- MgCd2ZnTe4 (I-4, no. 82), Li on the Zn site: ML-r²SCAN+rVV10 with HSE06 band edges (remark: further charges may be stable) (-/0) acceptor level below the conduction band 2.07 eV
- Ag2SnTeSe2 (Cmc21), Sc on Sn's site: ML-r²SCAN+rVV10 with HSE06 band edges (remark: further charges may be stable) (-/0) acceptor level below the conduction band 0.67 eV
- Al2SiTe (I-42d, no. 122), Mg on the Al site: ML-r²SCAN+rVV10 with HSE06 band edges (remark: further charges may be stable) (-/0) acceptor level below the conduction band 1.14 eV
- Ag2Zr(SeO3)2F2 (Cmce, no. 64), N on the O site: ML-DD-RSH-CAM (remark: further charges may be stable) (-/0) acceptor level below the conduction band 3.06 eV